Wherever a method is named below, the value is a machine-learned estimate of what it would give, not a calculation or measurement. Some random noise has been added.

Going by surrogate HSE06, the trap binding energy (last interstitial only, all species neutral, positive if trapped) for the defect in Si-I made by adding the Cl_i defect to a vacancy decorated with four C on adjacent substitutional sites should be 3.6 eV.
For W substituting for Si adjacent to Pt substituting for Ge in zinc-blende SiGe (long-range-ordered alloy), surrogate HSE06 gives the complex binding energy (neutral pair from neutral constituents, positive = bound) as about 0.8 eV.
The entry for interstitial Co next to interstitial Mn in zinc-blende SiGe (F-43m, an ordered alloy) records the surrogate HSE06 binding energy (positive if they attract) (between neutral defects) as 1.1 eV.
We consider the As-As pair (As_Ge–As_Ge) in diamond-cubic germanium (Fd-3m), for which the surrogate HSE06 binding energy Eb for neutral defects (> 0 is attractive) is 0.0 eV.
For reference, the surrogate HSE06 association energy (positive = bound) for neutral pair from neutral constituents for the Pt$_{Si}$–Zn$_{Si}$ complex in Si (silicon) is 0.9 eV.
For a system consisting of a pair made of a Sn substitutional on Si and a Si vacancy in zinc-blende Si0.5Ge0.5 (an ordered alloy), the surrogate HSE06 binding energy (positive means attraction) for neutral pair from neutral constituents is 0.6 eV.
Within the surrogate HSE06 approximation, the complex binding energy for neutral pair from neutral constituents (energy released on pairing) for interstitial Cr next to interstitial Ni in diamond-cubic Ge (Fd-3m) takes the value 1.07 eV.
The surrogate HSE06 number for the interstitial-to-cluster binding energy of the complex formed when an extra chromium atom between lattice sites joins a single S2V defect in diamond-cubic Ge (remark: all defects neutral) is 2.7 eV.
Turning to a complex of barium at a substitutional site and sulfur at a substitutional site in diamond cubic silicon, the surrogate HSE06 binding energy (positive if they attract) (between neutral defects) amounts to about 2.8 eV.
With exchange and correlation described by surrogate HSE06, the stepwise interstitial binding energy for an extra vanadium atom between lattice sites attached to a cluster of four Mg substituted next to a vacancy in germanium (remark: all defects neutral) is 3.0 eV.
With the surrogate HSE06 functional, the binding energy of the complex (neutral defects, > 0 is attractive) for Cr on Si's site next to Fe on Si's site in diamond cubic Si (Fd-3m) works out to about 1.7 eV.
In the case of an O interstitial defect paired with a Co atom occupying a Si lattice site (O(i)–Co(Si)) in zinc-blende SiGe (F-43m, cubic, ordered alloy), the binding energy (positive if they attract) (between neutral defects) from surrogate HSE06 is about 0.27 eV.
The surrogate HSE06 value of the binding energy (positive if they attract) (between neutral defects) for substitutional ruthenium neighboring an interstitial nickel atom in silicon-I is 1.5 eV.
The value we adopt for the surrogate HSE06 total vacancy-dopant binding energy of a vacancy decorated with two N and two B on adjacent substitutional sites in diamond cubic Si (Fd-3m) (remark: all defects neutral) is about 6.47 eV.
Surrogate HSE06 | the Sr–Au complex (Sr_Ge–Au_i) in zinc-blende SiGe (ordered alloy) | E_bind (positive = bound) for neutral defects | about 2.4 eV
